Surrogate-model predictions

Task: estimate the ML-estimated hybrid DFT (HSE06) result for the Si<sub>Sc</sub>-C<sub>O</sub> associate in cubic scandium oxide (No. 206) (remark: shallow levels aren't counted).
Answer: ε(+5/+3) − E<sub>v</sub> 2.41 eV

Task: estimate the ML-predicted hybrid DFT (HSE06) result for the Sr<sub>W</sub>-C<sub>Se</sub> associate in 2H-tungsten diselenide (remark: shallow levels aren't counted).
Answer: ε(-2/-3) − E<sub>v</sub> 1.39 eV

Task: estimate the surrogate hybrid DFT (HSE06) result for the S<sub>O</sub>-C<sub>O</sub> associate in alpha-quartz germanium dioxide (No. 152) (remark: shallow levels aren't counted).
Answer: ε(0/-2) − E<sub>v</sub> 4.5 eV

Task: estimate the estimated hybrid DFT (HSE06) result for Be on Ga's site next to Ca on Ga's site in InGaZnO4 (P2/m) (an ordered alloy) (remark: shallow levels aren't counted).
Answer: ε(0/-1) − E<sub>v</sub> 1 eV

Q: What does ML-predicted hybrid DFT (HSE06) give for the Na<sub>i</sub>-B<sub>Hf</sub> associate in monoclinic hafnium oxide (No. 14) (remark: shallow levels aren't counted)?
A: The ε(+2/+1) − E<sub>v</sub> is 0.36 eV.

Task: estimate the ML-estimated hybrid DFT (HSE06) result for the Sn<sub>Al</sub>-Sc<sub>Al</sub> associate in alpha-alumina (No. 167) (remark: shallow levels aren't counted).
Answer: ε(-2/-3) − E<sub>v</sub> 7.88 eV

Task: estimate the estimated hybrid DFT (HSE06) result for the Mn<sub>i</sub>-Sc<sub>Ga</sub> associate in alpha-gallium nitride (remark: shallow levels aren't counted).
Answer: ε(+1/0) − E<sub>v</sub> 2.29 eV

Q: What does estimated hybrid DFT (HSE06) give for the H<sub>i</sub>-Cr<sub>i</sub> associate in cubic diamond (carbon) (remark: shallow levels aren't counted)?
A: The ε(+1/0) − E<sub>v</sub> is 3.45 eV.

Q: What does estimated hybrid DFT (HSE06) give for the Te<sub>O</sub>-Nb<sub>In</sub> associate in c-indium oxide (remark: shallow levels aren't counted)?
A: The ε(+4/+2) − E<sub>v</sub> is 0.76 eV.

Task: estimate the estimated hybrid DFT (HSE06) result for Si on La's site next to Sn on La's site in hexagonal La2O3 (P-3m1) (remark: shallow levels aren't counted).
Answer: ε(0/-2) − E<sub>v</sub> 4.64 eV

Task: estimate the estimated hybrid DFT (HSE06) result for the N<sub>i</sub>-Ta<sub>Ti</sub> associate in rutile titanium dioxide (No. 136) (remark: shallow levels aren't counted).
Answer: ε(0/-1) − E<sub>v</sub> 3.12 eV

Task: estimate the surrogate hybrid DFT (HSE06) result for the Si<sub>O</sub>-K<sub>Hf</sub> associate in hafnium silicate (No. 141) (remark: shallow levels aren't counted).
Answer: ε(+2/+1) − E<sub>v</sub> 2.41 eV

Q: What does ML-hybrid DFT (HSE06) give for As on In's site next to Sn on In's site in zinc-blende InP (F-43m) (remark: shallow levels aren't counted)?
A: The ε(+3/+2) − E<sub>v</sub> is 0.31 eV.

Task: estimate the ML-estimated hybrid DFT (HSE06) result for the W<sub>Y</sub>-Ge<sub>Y</sub> associate in cubic yttrium oxide (remark: shallow levels aren't counted).
Answer: ε(-3/-4) − E<sub>v</sub> 5.59 eV

Task: estimate the ML-hybrid DFT (HSE06) result for the V<sub>N</sub>-C<sub>Al</sub> associate in 2H-aluminum nitride (remark: shallow levels aren't counted).
Answer: ε(-2/-3) − E<sub>v</sub> 5.13 eV

Q: What does ML-hybrid DFT (HSE06) give for Ta on Si's site next to interstitial H in beta-Si3N4 (P63/m) (remark: shallow levels aren't counted)?
A: The ε(0/-1) − E<sub>v</sub> is 4.59 eV.

Task: estimate the surrogate hybrid DFT (HSE06) result for the Cu<sub>i</sub>-Cd<sub>Si</sub> associate in quartz (silica) (No. 154) (remark: shallow levels aren't counted).
Answer: ε(0/-1) − E<sub>v</sub> 2.55 eV

Task: estimate the ML-hybrid DFT (HSE06) result for the Sb<sub>C</sub>-B<sub>Si</sub> associate in 4H-silicon carbide (remark: shallow levels aren't counted).
Answer: ε(+1/0) − E<sub>v</sub> 0.67 eV

Q: What does surrogate hybrid DFT (HSE06) give for the Cd<sub>La</sub>-As<sub>La</sub> associate in rhombohedral perovskite lanthanum aluminate (remark: shallow levels aren't counted)?
A: The ε(+3/+2) − E<sub>v</sub> is 0.19 eV.

Q: What does ML-hybrid DFT (HSE06) give for the Co<sub>i</sub>-Se<sub>N</sub> associate in hexagonal boron nitride (remark: shallow levels aren't counted)?
A: The ε(+3/+2) − E<sub>v</sub> is 0.5 eV.

Q: What does ML-estimated hybrid DFT (HSE06) give for the F<sub>i</sub>-Cu<sub>i</sub> associate in monoclinic zirconia (remark: shallow levels aren't counted)?
A: The ε(0/-2) − E<sub>v</sub> is 4.81 eV.

Task: estimate the surrogate hybrid DFT (HSE06) result for the Be<sub>Ce</sub>-As<sub>Ce</sub> associate in ceria (CeO<sub>2</sub>) (remark: shallow levels aren't counted).
Answer: ε(-1/-3) − E<sub>v</sub> 2.81 eV

Q: What does ML-predicted hybrid DFT (HSE06) give for an interstitial vanadium atom paired with a Sb-for-Ga substitution in cubic gallium arsenide (remark: shallow levels aren't counted)?
A: The ε(+2/+1) − E<sub>v</sub> is 1 eV.

Task: estimate the ML-estimated hybrid DFT (HSE06) result for the V<sub>Ti</sub>-Mo<sub>Sr</sub> associate in tetragonal strontium titanate (remark: shallow levels aren't counted).
Answer: ε(0/-1) − E<sub>v</sub> 1.53 eV